# A fitted model's guesses for known or invented materials (not first-principles results)

We ran ML-DFT (r2SCAN) on Li3HfF7 (space group Cm) and found that its electronic polarisability is 8.1 Å³ per formula unit.
When monoclinic La2Se2S (space group No. 11) is calculated with ML-DFT (r2SCAN), the electronic polarisability is 22.7 Å³ per formula unit.
When rhombohedral Zr2MgHf3Y2O14 (space group No. 148) is calculated with ML-DFT (r2SCAN), the electronic polarisability is 33.3 Å³ per formula unit.
When triclinic AlIn2AsSe3 (space group No. 1) is calculated with ML-r²SCAN+rVV10 and PBEsol, the electronic polarisability is 32.2 Å³ per formula unit.